Calculated results with some random noise added

[approximate HSE06 hybrid DFT] cubic Y2O3, aluminum at the yttrium position complexed with calcium at the yttrium position: E_bind (neutral pair from neutral constituents, positive means attraction) = 1.01 eV
[approximate HSE06 hybrid DFT] sapphire (Al2O3), carbon at the aluminum position complexed with titanium at the aluminum position (remark: C_Al–Ti_Al(0) has rearranged away from the named sites): E_bind (neutral pair from neutral constituents, positive means attraction) = 1.57 eV
[approximate HSE06 hybrid DFT] 4H-SiC (space group P63mc), Mg on Si's site next to interstitial F: E_bind (Mg(Si) (q = -2) + F(i) (q = +1) → (Mg(Si)–F(i)) (q = -1), positive means attraction) = 2.42 eV
[approximate HSE06 hybrid DFT] monoclinic HfO2 (space group P21/c), aluminum at the hafnium position complexed with yttrium at the hafnium position: E_bind (E_F = E_v + E_g/2, positive means attraction) = 0.18 eV
[approximate HSE06 hybrid DFT] β-Ga2O3 (space group C2/m), Be on Ga's site next to Si on Ga's site: E_bind (Be(Ga) (q = 0) + Si(Ga) (q = +1) → (Be(Ga)–Si(Ga)) (q = +1), positive means attraction) = -0.36 eV
[approximate HSE06 hybrid DFT] cubic GaAs, beryllium at the gallium position complexed with silicon at the arsenic position: E_bind (neutral pair from neutral constituents, positive means attraction) = -0.34 eV
[approximate HSE06 hybrid DFT] 2H-AlN, boron at the aluminum position complexed with germanium at the aluminum position: E_bind (neutral pair from neutral constituents, positive means attraction) = 0.38 eV
[approximate HSE06 hybrid DFT] wurtzite GaN (space group P63mc), zinc at the gallium position complexed with fluorine at an interstitial site (remark: Zn_Ga–F_i can rearrange into a lower defect; F_i can rearrange into a lower defect): E_bind (neutral pair from neutral constituents, positive means attraction) = 1.32 eV
[approximate HSE06 hybrid DFT] cubic BAs, carbon at the arsenic position complexed with carbon at the arsenic position: E_bind (neutral pair from neutral constituents, positive means attraction) = 0.59 eV
[approximate HSE06 hybrid DFT] wurtzite BeO (space group P63mc), boron at the beryllium position complexed with the oxygen vacancy (remark: B_Be–v_O(-5) can rearrange into a lower defect; B_Be–v_O(-5) is lower with its parts further apart; some electrons of B_Be–v_O(-5) may be the host's own; B_Be–v_O(-5) may not be converged; B_Be–v_O can rearrange into a lower defect): E_bind (B(Be) (q = -3) + V(O) (q = -2) → (B(Be)–V(O)) (q = -5), positive means attraction) = 0.9 eV
[approximate HSE06 hybrid DFT] α-quartz SiO2 (space group P3221), boron at the silicon position complexed with boron at the silicon position: E_bind (n-type limit, E_F = E_c, positive means attraction) = -1.4 eV
[approximate HSE06 hybrid DFT] zinc-blende SiGe, carbon at the silicon position complexed with phosphorus at the germanium position, ordered arrangement of the alloy atoms (remark: C_Si–P_Ge(0) can rearrange into a lower defect; C_Si(0) can rearrange into a lower defect): E_bind (neutral pair from neutral constituents, positive means attraction) = 0.24 eV
[approximate HSE06 hybrid DFT] cubic diamond (C), nitrogen substitutional complexed with an oxygen substitutional: E_bind (N(C) (q = 0) + O(C) (q = -1) → (N(C)–O(C)) (q = -1), positive means attraction) = 3.96 eV
[approximate HSE06 hybrid DFT] diamond cubic Si (space group Fd-3m), Ge on Si's site next to interstitial Ni (remark: Ge_Si–Ni_i(0) is lower with its parts further apart): E_bind (Ge(Si) (q = 0) + Ni(i) (q = 0) → (Ge(Si)–Ni(i)) (q = 0), positive means attraction) = 0 eV
[approximate HSE06 hybrid DFT] monoclinic ZrHfO4 (space group Pc), nitrogen at the oxygen position complexed with yttrium at the zirconium position, ordered arrangement of the alloy atoms: E_bind (neutral pair from neutral constituents, positive means attraction) = 1.54 eV
[approximate HSE06 hybrid DFT] hexagonal La2O3 (space group P-3m1), vacancy of O next to a vacancy of O (remark: v_O–v_O(+4) may not be converged): E_bind (V(O) (q = +2) + V(O) (q = +2) → (V(O)–V(O)) (q = +4), positive means attraction) = -0.8 eV